* trigonal MgIn2N2 (space group P3m1): ML-HSE06 predicted energy gap 0.9 eV
* monoclinic CaGe(AlO3)2 (space group C2/c): ML-HSE06 predicted energy gap 5.4 eV
* rhombohedral AgAlTi2O6 (space group R-3): ML-HSE06 predicted energy gap 3.8 eV
* trigonal Y2TaBr2 (space group P-3m1): ML-HSE06 predicted energy gap 0.0 eV
* triclinic C14H14CoP2O4 (space group P-1): ML-HSE06 predicted energy gap 3.5 eV
* Tb6MgBr10 (space group I4/mmm): ML-HSE06 (remark: 4f levels left out) predicted energy gap 0.2 eV
* monoclinic Tl3Ce2AlS6 (space group C2/m): ML-HSE06 predicted energy gap 2.2 eV
* monoclinic CuBaScSe3 (space group C2/c): ML-HSE06 predicted energy gap 1.4 eV
* triclinic SrYAgTeSe2 (space group P-1): ML-HSE06 predicted energy gap 1.7 eV
* orthorhombic Hf3In2Si3 (space group Cmcm): ML-HSE06 predicted energy gap 0.0 eV
* rhombohedral K3Y3ThTe8 (space group R-3m): ML-HSE06 predicted energy gap 1.9 eV
* TiTa2Rh3RuOs2Sn (space group P4/nmm): ML-HSE06 predicted energy gap 0.0 eV
* monoclinic Sr2(SnN2)I2 (space group C2/m): ML-HSE06 predicted energy gap 3.2 eV
* monoclinic Pr2BiSbPdPt (space group C2/m): ML-HSE06 (remark: 4f levels left out) predicted energy gap 0.0 eV
* Ba3AuI5 (space group P-6m2): ML-HSE06 predicted energy gap 2.7 eV
* orthorhombic Ba2ZrSe2S2 (space group Pnma): ML-HSE06 predicted energy gap 2.2 eV